# ML estimates for materials that may not exist (not calculations)

[ML-r2SCAN meta-GGA] KRbGdNbO5 (space group P4/nmm) (remark: without LO-TO splitting): highest Γ-point phonon frequency = 837 cm-1
[ML-r2SCAN+rVV10] KNdGeS4 (space group P2_1) (remark: without LO-TO splitting): highest Γ-point phonon frequency = 425 cm-1
[ML-r2SCAN meta-GGA] Cs2Ta2Te3As6 (space group I-42d) (remark: without LO-TO splitting): highest Γ-point phonon frequency = 282 cm-1
[ML-r2SCAN meta-GGA] KBFeO4H (space group Cc) (remark: without LO-TO splitting): highest Γ-point phonon frequency = 3418 cm-1